Estimated by a model fitted to DFT

- Fm-3m Co2FeGa(111) on Im-3m W(110): ML-estimated r2SCAN+rVV10 ideal work of separation (W_sep) 5.45 J/m²
- CuAl2(110) [I4/mcm] on a ScSi(111) [Cmcm] substrate: ML-estimated r2SCAN+rVV10 ideal work of separation (W_sep) 2.03 J/m²
- Im-3m Fe(110) on P42/n Nb3Si(110): ML-estimated r2SCAN+rVV10 ideal work of separation (W_sep) 4.92 J/m²
- Sr(10-10) [P63/mmc] on a ScS(100) [Fm-3m] substrate: ML-estimated r2SCAN+rVV10 ideal work of separation (W_sep) 0.86 J/m²
- Nb2C(100) [Pnma] on a SrCaGe(001) [Pnma] substrate: ML-estimated r2SCAN+rVV10 (remark: this method failed a lab check: work of separation) ideal work of separation (W_sep) 1.88 J/m²
- TaO2(101) [P42/mnm] on a LiZn(111) [Fd-3m] substrate: ML-estimated r2SCAN+rVV10 ideal work of separation (W_sep) 1.44 J/m²
- CrO2(110) [P42/mnm] on an YH2(111) [Fm-3m] substrate: ML-estimated r2SCAN+rVV10 ideal work of separation (W_sep) 3.37 J/m²
- Pm-3m CuAu3(111) on Cmcm TaB(010): ML-estimated r2SCAN+rVV10 ideal work of separation (W_sep) 3.8 J/m²
- CrO2(110) [P42/mnm] on a CaCd2As2(0001) [P-3m1] substrate: ML-estimated r2SCAN+rVV10 (remark: this method failed a lab check: work of separation) ideal work of separation (W_sep) 1.09 J/m²
- P6222 NbSi2(10-10) on P41212 Ti5Si4(101): ML-estimated r2SCAN+rVV10 ideal work of separation (W_sep) 3.56 J/m²
- HfB2(10-11) [P6/mmm] on a NiS(11-20) [R3m] substrate: ML-estimated r2SCAN+rVV10 ideal work of separation (W_sep) 2.59 J/m²
- Bi(0001) [R-3m] on a GaP(100) [F-43m] substrate: ML-estimated r2SCAN+rVV10 (remark: this method failed a lab check: work of separation) ideal work of separation (W_sep) 0.48 J/m²